# Learned estimates of DFT results for known or invented materials (not first-principles results)

ML-r2SCAN+rVV10 gives bilayer Pd₂SbS₂ (remark: this method failed a lab check) a work of separation of 0.557 J/m².
ML-r2SCAN+rVV10 gives bilayer Pt2PdS6 (remark: this method failed a lab check) a work of separation of 0.338 J/m².
ML-r2SCAN+rVV10 predicts that bilayer OsNI (remark: this method failed a lab check) has a work of separation of 0.320 J/m².
ML-r2SCAN+rVV10 gives bilayer AgC2S2O6F6 (remark: this method failed a lab check) a work of separation of 0.157 J/m².
ML-r2SCAN+rVV10 gives bilayer PbP₂Se₄ (remark: this method failed a lab check) a work of separation of 0.268 J/m².
ML-r2SCAN+rVV10 gives bilayer InBr3 (remark: this method failed a lab check) a work of separation of 0.176 J/m².
ML-r2SCAN+rVV10 gives bilayer Ba2CoTe4 (remark: this method failed a lab check) a work of separation of 0.341 J/m².
ML-r2SCAN+rVV10 gives bilayer NiS₂ (remark: this method failed a lab check) a work of separation of 0.448 J/m².